Task: estimate the ML-r2SCAN+rVV10 result for Zn3As2Se6 (I-43m, #217).
Answer: effective mass of holes 1.41 m₀

Q: What does ML-r2SCAN give for the (0001) surface of Mg2Sn2Ir3Rh (P-6m2)?
A: The E_vac − EF is 3.94 eV.

Task: estimate the ML-r2SCAN+rVV10 result for a stack of two TaOSe4 monolayers (remark: this method failed a lab check).
Answer: work of adhesion 0.308 J/m^2

Q: What does ML-r2SCAN+rVV10 with HSE06 band edges give for a hexagonal NbN(10-10)/cubic CdSe(100) Schottky contact (remark: this method failed a lab check)?
A: The n-SBH is 0.97 eV.

Q: What does ML-HSE06 give for KPN2 (C2/c, #15)?
A: The predicted bandgap is 5.02 eV.

Q: What does ML-HSE06 give for CaBiSc2O6 (R3, #146) (remark: without LO-TO splitting)?
A: The highest-frequency Γ mode without LO–TO splitting is 616 cm-1.

Task: estimate the ML-HSE06 result for Ru(Sr) in monostrontium ruthenate (SrRuO3) (Cm, #8) (remark: further charges may be stable).
Answer: trap level Et − Ev (−1/0) 1.29 eV

Q: What does ML-HSE06 give for the (10-10) surface of Au2ZrTiO5 (R-3m) (from the bulk band edges)?
A: The IP is 6.00 eV.

Task: estimate the ML-r2SCAN+U and PBEsol+U result for Zn4MnO5 (Cc).
Answer: static εr 9.7

Q: What does ML-r2SCAN+rVV10 give for C12H8AlCuS8O4 (C2/c, #15)?
A: The formation energy per atom is -0.26 eV atom⁻¹.

Task: estimate the ML-r2SCAN result for a largely disordered PbTi/a-ZrO2 stack (remark: a learned potential made the glass; this method failed a lab check).
Answer: eWF 3.74 eV

Task: estimate the ML-r2SCAN result for neutral v(Fe) in Ba4Fe2O7 (P-3m1, #164) (Fe-rich growth conditions).
Answer: formation energy 5.63 eV

Q: What does ML-r2SCAN+rVV10 with HSE06 band edges give for NiAl(110) on Ca-ended CaSnO3(010) (orthorhombic perovskite structure)?
A: The n-SBH is 0.24 eV.

Task: estimate the ML-DD-RSH-CAM result for Mg(Ga) in RbGaCr2O8 (C2/m, #12) (remark: further charges may be stable).
Answer: trap level Et − Ev (−1/0) 2.06 eV

Task: estimate the ML-r2SCAN+rVV10 result for amorphous B2O3–ZnO (58.7 mol% B2O3, 41.3 mol% ZnO) (remark: a learned potential made the glass).
Answer: volumetric mass density 2.86 g/cc

Task: estimate the ML-HSE06 result for a (010)-oriented surface of lutetium sesquisulfide (Lu2S3) (Fddd, #70) (from the bulk band edges).
Answer: IP 6.16 eV

Task: estimate the ML model of a dielectric-dependent hybrid + SOC result for La0.5Y0.5ScO3/LaScO3 on La0.5Y0.5ScO3(001) (remark: this method failed a lab check).
Answer: valence band offset (first layer relative to the second layer) -0.02 eV

Q: What does ML-HSE06 + SOC give for the ZnCdSe (Zn fraction 0.6875)/AlGaSb (Al fraction 0.6875) interface (substrate: Zn0.5625Cd0.4375Se(110)) (remark: this method failed a lab check)?
A: The valence band offset (first layer relative to the second layer) is -1.63 eV.

Task: estimate the ML-r2SCAN+rVV10 result for amorphous Te11Se89 (at.%) (remark: a learned potential made the glass).
Answer: energy of formation ΔEf 0.10 eV atom⁻¹

Task: estimate the ML-r2SCAN result for LaSiAsO6 (P42/nmc) (at 300 K).
Answer: isotopically pure lattice thermal conductivity 13.0 W/(m·K)

Q: What does ML-r2SCAN give for a (001)-oriented surface of MgGe3C2N2 (P-4m2, #115)?
A: The IP is 3.75 eV.

Task: estimate the ML-r2SCAN result for amorphous SiO2–Ta2O5–MgO (68.2 mol% SiO2, 17.6 mol% Ta2O5, 14.1 mol% MgO) (remark: a learned potential made the glass).
Answer: predicted Eg including tail states 3.85 eV

Task: estimate the ML-r2SCAN+rVV10 result for cubic ZrN(100)/rhombohedral RbNdS2(10-14) (remark: this method failed a lab check).
Answer: interfacial work of separation 0.79 J/m^2

Task: estimate the ML-r2SCAN with HSE06 band edges result for P on As's site in Ba3(AsO4)2 (R-3m) (in the growth that favours it most) (remark: further charges may be stable).
Answer: midgap formation energy -0.26 eV

Q: What does ML-HSE06 + SOC give for GaAs0.375Sb0.625/In0.375Ga0.625P on GaAs(001) (remark: this method failed a lab check)?
A: The valence band offset (first layer relative to the second layer) is 1.22 eV.

Q: What does ML-r2SCAN give for amorphous Al43Hf29Zr28 oxynitride with 22% N (remark: a learned potential made the glass)?
A: The static dielectric constant is 17.7.

Q: What does ML-r2SCAN+rVV10 give for amorphous Ge7Sb82Se11 (at.%) (remark: a learned potential made the glass)?
A: The energy of formation ΔEf is 0.09 eV atom⁻¹.

Q: What does ML-r2SCAN give for Nd2AgSbO6 (P21/m)?
A: The shear modulus G is 54 GPa.

Q: What does ML-r2SCAN+rVV10 give for hexagonal ZnS(0001)B [4H polytype]/hexagonal MoTe2(0001) (remark: this method failed a lab check)?
A: The interfacial work of separation is 0.30 J/m^2.

Task: estimate the ML-r2SCAN with HSE06's shift result for amorphous SnO2–SiO2 (52 mol% SnO2, 48 mol% SiO2) (remark: a learned potential made the glass; this method failed a lab check).
Answer: predicted Tauc optical gap 3.43 eV

Q: What does ML-r2SCAN+rVV10 with HSE06 band edges give for the tetragonal ZnGeP2(110)/rhombohedral Fe2O3(01-12) heterojunction?
A: The valence band offset (film relative to the substrate) is 1.82 eV.

Task: estimate the ML-r2SCAN+rVV10 result for 1L-PtSe2 supported on Pd(100).
Answer: work per unit area to rigidly separate the interface 1.79 J/m^2